Estimated by a model fitted to DFT

Task: estimate the ML-estimated HSE06 result for the As–Na complex (As_O–Na_Y) in cubic yttrium oxide (space group #206) (remark: shallow levels aren't counted).
Answer: E_CBM - E(2-/-) 2.51 eV

Task: estimate the ML-estimated r²SCAN result for interstitial H diffusion in α-quartz silica (singly negative).
Answer: migration barrier 0.85 eV

Q: What does ML-predicted HSE06 give for the As–O complex (As_La–O_i) in hexagonal lanthanum oxide (space group #164)?
A: The binding energy for As_La (q = +2) + O_i (q = +2) -> (As_La–O_i) (q = +4) (positive if bound) is -0.24 eV.

Q: What does estimated HSE06 give for the Hf–S complex (Hf_Al–S_O) in α-alumina?
A: The binding energy for Hf_Al (q = -1) + S_O (q = 0) -> (Hf_Al–S_O) (q = -1) (positive if bound) is 0.75 eV.

Task: estimate the ML-HSE06 result for the La–W complex (La_Hf–W_Hf) in polar orthorhombic hafnium oxide (space group #29) (remark: shallow levels aren't counted).
Answer: E_CBM - E(-/0) 2.39 eV

Q: What does ML-HSE06 give for the complex formed by a Hf substitutional on Ga and the vanadium interstitial in beta-gallium oxide?
A: The binding energy for Hf_Ga (q = +1) + vanadium_i (q = 0) -> (Hf_Ga–vanadium_i) (q = +1) (positive if bound) is 0.13 eV.

Q: What does estimated HSE06 give for the Ti–W complex (Ti_Hf–W_Hf) in HZO (space group #7) (atomically ordered alloy)?
A: The binding energy for Ti_Hf (q = -2) + W_Hf (q = -3) -> (Ti_Hf–W_Hf) (q = -5) (positive if bound) is -0.56 eV.

Q: What does ML-HSE06 give for a vacancy of Ge next to a vacancy of Ge in rutile GeO2 (space group P42/mnm) (remark: shallow levels aren't counted)?
A: The E(2-/-) - E_VBM is 1.7 eV.

Q: What does surrogate HSE06 give for the F–O complex (F_As–O_i) in zinc-blende gallium arsenide (space group #216)?
A: The binding energy for F_As (q = 0) + O_i (q = 0) -> (F_As–O_i) (q = 0) (positive if bound) is 0.98 eV.

Q: What does ML-estimated HSE06 give for the Zn–Cr complex (Zn_Si–Cr_i) in 4H-silicon carbide (remark: shallow levels aren't counted)?
A: The E_CBM - E(0/+) is 2.75 eV.

Task: estimate the ML-predicted HSE06 result for Mg on Ti's site next to Mn on Ti's site in rutile TiO2 (space group P42/mnm).
Answer: binding energy for Mg_Ti (q = 0) + Mn_Ti (q = +2) -> (Mg_Ti–Mn_Ti) (q = +2) (positive if bound) 0.23 eV

Task: estimate the ML-estimated HSE06 result for the C–Ni complex (C_i–Ni_i) in silicon-I.
Answer: binding energy for neutral pair from neutral constituents (positive if bound) 0.88 eV

Q: What does ML-estimated HSE06 give for the Br–Li complex (Br_N–Li_i) in wurtzite gallium nitride (remark: shallow levels aren't counted)?
A: The E(+/3+) - E_VBM is 2.42 eV.

Task: estimate the estimated r²SCAN result for As migration by the vacancy mechanism in ZrO2 (space group P21/c) (monoclinic, on Zr's site, paired with a vacancy of Zr, charge -3).
Answer: migration barrier 3.54 eV

Q: What does estimated HSE06 give for interstitial Cr diffusion in tetragonal tin monoxide (singly positive)?
A: The migration barrier is 0.72 eV.

Q: What does surrogate r²SCAN give for P migration by the vacancy mechanism in Co (space group P63/mmc) (hcp, on Co's site, paired with a vacancy of Co)?
A: The migration barrier is 0.86 eV.

Task: estimate the ML-HSE06 result for the As–Cl complex (As_Ga–Cl_i) in 3C-gallium phosphide (remark: shallow levels aren't counted).
Answer: E(-/0) - E_VBM 1.46 eV

Task: estimate the ML-estimated HSE06 result for the Cd–H complex (Cd_Al–H_i) in rhombohedral lanthanum aluminate.
Answer: binding energy for Cd_Al (q = 0) + H_i (q = +1) -> (Cd_Al–H_i) (q = +1) (positive if bound) 0.32 eV

Task: estimate the ML-HSE06 result for Al on Si's site next to Be on Si's site in beta-Si3N4 (space group P63/m) (remark: shallow levels aren't counted).
Answer: E(2-/-) - E_VBM 1.47 eV

Q: What does ML-estimated HSE06 give for the C–Sb complex (C_Cu–Sb_Cu) in cuprite (cuprous oxide)?
A: The binding energy for C_Cu (q = 0) + Sb_Cu (q = +1) -> (C_Cu–Sb_Cu) (q = +1) (positive if bound) is 1.16 eV.

Q: What does surrogate HSE06 give for the Mn–Ni complex (Mn_Hf–Ni_i) in hafnon (hafnium silicate)?
A: The binding energy for Mn_Hf (q = -1) + Ni_i (q = 0) -> (Mn_Hf–Ni_i) (q = -1) (positive if bound) is 1.74 eV.

Task: estimate the ML-estimated r²SCAN result for interstitial S diffusion in ordered crystalline IGZO (doubly negative).
Answer: migration barrier 1.13 eV

Task: estimate the ML-HSE06 result for the Li–Ni complex (Li_Zn–Ni_i) in wurtzite zinc oxide (remark: shallow levels aren't counted).
Answer: E(0/+) - E_VBM 1.65 eV

Task: estimate the estimated HSE06 result for Sc on Ti's site next to Se on O's site in tetragonal SrTiO3 (space group I4/mcm) (remark: shallow levels aren't counted).
Answer: E_CBM - E(-/+) 2.01 eV

Q: What does estimated HSE06 give for the Nb–Fe complex (Nb_In–Fe_i) in cubic indium phosphide (space group #216) (remark: shallow levels aren't counted)?
A: The E(+/2+) - E_VBM is 0.72 eV.

Q: What does estimated HSE06 give for the Be–Fe complex (Be_Al–Fe_Al) in wurtzite aluminum nitride (space group #186) (remark: shallow levels aren't counted)?
A: The E(0/+) - E_VBM is 0.27 eV.

Q: What does ML-r²SCAN give for I migration by the interstitial mechanism in CdTe (space group F-43m) (zinc-blende, charge +1)?
A: The migration barrier is 0.69 eV.